Estimated by a model fitted to DFT

formula  theory  remark  work of separation W$_{sep}$ [J/m^2]
cubic calcium selenide (100)/cubic magnesium aluminate (100) junction  surrogate r2SCAN+rVV10  -  1.4
aluminum (111)/andalusite-structured Al$_2$SiO$_5$ (101) interface  surrogate r2SCAN+rVV10  this method failed a lab check: a work of adhesion's change between two substrates  0.89
cubic BaNbO$_3$ (111)/trigonal tantalum hemicarbide (01$\bar{1}$1) junction  surrogate r2SCAN+rVV10  -  2.57
P-6m2 ZrTe(11-20) on I41md NbAs(101)  surrogate r2SCAN+rVV10  -  1.84
P-3m1 Sb2Te(0001) on P63/mcm Zr5Al3C(0001)  surrogate r2SCAN+rVV10  -  2.22
Cmcm Zr3AlN(010) on P-3m1 CaZn2P2(10-11)  surrogate r2SCAN+rVV10  this method failed a lab check: work of separation  2.29
tetragonal tantalum tetratelluride (110)/tetragonal Hf$_3$Ge$_2$ (100) junction  surrogate r2SCAN+rVV10  -  2.01
tetragonal NiSi$_3$P$_4$ (100)/rhombohedral lanthanum aluminate (01$\bar{1}$2) junction  surrogate r2SCAN+rVV10  -  1.38
hexagonal neodymium (0001)/cubic MgAu (110) junction  surrogate r2SCAN+rVV10  -  2.08
C15 ScNi$_2$ (100)/orthorhombic Cs$_2$P$_3$ (001) junction  surrogate r2SCAN+rVV10  this method failed a lab check: work of separation  0.59
Pbcn FeAl3Si2(001) on P21/c Co2Al9(001)  surrogate r2SCAN+rVV10  -  3.24
fcc copper (110)/tetragonal lanthanum copper oxyselenide (100) junction  surrogate r2SCAN+rVV10  this method failed a lab check: work of separation  1.26
zirconium (0001)/Ti-terminated 211 MAX-structured Ti$_2$AlN (0001) interface  surrogate r2SCAN+rVV10  this method has passed no lab check, and failed one on pairs that react  4.1
hexagonal zirconium diboride (11$\bar{2}$0)/cubic TbHg (100) junction  surrogate r2SCAN+rVV10  -  3.31
cubic holmium monotelluride (100)/hexagonal Y$_5$Ge$_3$ (10$\bar{1}$0) junction  surrogate r2SCAN+rVV10  -  1.51
Fm-3m CeO2(111) on I-42d CuInS2(101)  surrogate r2SCAN+rVV10  -  0.7